* amorphous As22Te42Se36: ML-r2SCAN+rVV10 (remark: a learned potential made the glass) ρ 5.06 g/cc
* Ti3InN(111) deposited on ZnCN2(110): ML-r2SCAN+rVV10 with HSE06 band edges (remark: this method failed a lab check) n-type SBH 2.26 eV
* La2PdGa2 (space group C2/m): ML-r2SCAN ħω_p 2.43 eV
* rhombohedral AlCuO2 (space group R-3m, No. 166), substitutional nickel on the copper site: ML-r2SCAN with HSE06 band edges (remark: further charges may be stable) charge-state transition level (0/1−) referenced to the VBM 2.72 eV